# Values estimated by a neural network for known or invented materials (not first-principles results)

Sc2LuO4I (space group Immm, No. 71); ML-r2SCAN shifted to the HSE06 gap; direct absorption edge (α = 1 μm⁻¹) 4.5 eV
NiAl(110) on top of NbC(001); ML-r2SCAN+rVV10 (remark: this method failed a lab check); work of adhesion Wad (at most 2γ_metal) 2.1 J m-2
Nb7BiO19 (space group P-6c2, No. 188); ML-r2SCAN shifted to the HSE06 gap; ideal PCE at 0.5 μm absorber thickness (direct transitions only) 0 %
Mo4Si2P7 (space group R3m, No. 160); ML-r2SCAN (remark: probably metallic, and in good metals electrons carry most of the heat); minimum lattice contribution to the thermal conductivity 1.4 W/m-K
Sn5Ge2Te2 (space group Cmce, No. 64); ML-r2SCAN; lowest-energy plasmon 15 eV
ordered ZnTe0.25Se0.75 (space group I-42m, No. 121), at 300 K; ML-r2SCAN+rVV10; frequency at which the normalised accumulated lattice thermal conductivity reaches 90% 90 cm^-1
GaAu6Ca (space group P4/mmm, No. 123); ML-r2SCAN; average sound velocity 1.09 km/s
Cu2K3Ge4O14 (space group C2/c, No. 15); ML-r2SCAN shifted to the HSE06 gap; estimated E_onset − Eg 0.04 eV
Gd3VO6 (space group R-3); ML-r2SCAN+U; elastic stiffness C12 124 GPa
SrFeSi2O6 (space group P-1, No. 2); ML-HSE06; refractive index anisotropy (Δn) 0.03
NiZnPd2Ca2 (space group Ibam, No. 72); ML-r2SCAN; dip reflectivity R_dip 50 %
IrLa2SrBa (space group P4/mmm, No. 123); ML-r2SCAN; reflectance (λ = 550 nm) 50 %
W3IrNi3Fe18C5 (space group P-6m2, No. 187); ML-r2SCAN; cV(298 K) 0.32 J/g·K
Pd5SnFe (space group Pmmn); ML-r2SCAN; imaginary part of the interband dielectric function at 1.5 eV 32
GaCu2Na (space group R-3m, No. 166); ML-r2SCAN; imaginary part of the interband dielectric function at 1.25 eV 9
Cu2Co2Zn3Mg2Y6 (space group P63mc, No. 186); ML-r2SCAN; small-sphere absorption in water over the 700–1350 nm range 5.0 μm²/μm³
WCu6Pd (space group I4/mmm); ML-r2SCAN; transverse sound velocity 2.4 km/s
K2BeF4 (space group Pnma); ML-r2SCAN; highest infrared-active longitudinal optical mode frequency 931 cm^-1
LaKHP3O10 (space group P-1, No. 2); ML-r2SCAN+SOC; spin-splitting energy ΔE (CB) 0 meV
GaAuPt2 (space group Pmmn, No. 59); ML-r2SCAN; atomization energy per atom 4.8 eV/atom
Np2MgTl2Se6 (space group C2/m, No. 12); ML-r2SCAN+rVV10 shifted to the HSE06 gap; index of refraction at 589 nm 3.1
Ba9Si2Sb3O11 (space group C2221, No. 20); ML-r2SCAN; plasmonic quality factor −ε1/ε2 at 633 nm 0.0
amorphous Si71Zr21Ca8 oxynitride with 44% N; ML-r2SCAN+rVV10 (remark: a learned potential made the glass); mean coordination of the cations 4.6
CaTc(PO4)2 (space group C2/m); ML-r2SCAN shifted to the HSE06 gap; linear absorption coefficient (direct transitions, 589 nm) 0 per μm
Er10Ru10C19 (space group Cm); ML-r2SCAN; imaginary part of the interband dielectric function at 0.75 eV 20
CrTlCs2F6 (space group R-3m, No. 166); ML-r2SCAN+U; VB1–VB2 splitting in the spin channel of the VBM 0.00 eV
Co3InSc4 (space group Pmm2, No. 25); ML-r2SCAN; elastic stiffness C33 124 GPa
Os2Hg2Co4Fr3Cl21 (space group P2/m, No. 10); ML-r2SCAN+U+rVV10; logarithmic derivative of the magnetic moment with respect to volume 0.0
CuPdAu3 (space group Cmcm, No. 63); ML-r2SCAN; elastic stiffness C33 202 GPa
TaHS2 (space group P-62c, No. 190), Ta-on-H antisite defect; ML-HSE06 (remark: further charges may be stable); (0/-) thermodynamic transition level below the conduction band edge 0.4 eV
Au(111) on top of TiSi(210); ML-r2SCAN+rVV10 (remark: this method failed a lab check); work of adhesion Wad (at most 2γ_metal) 2.4 J m-2
P6/mmm AlB2(10-11)/P3121 BaZnO2(01-12); ML-r2SCAN+rVV10; interface dipole potential step ΔV 1.4 eV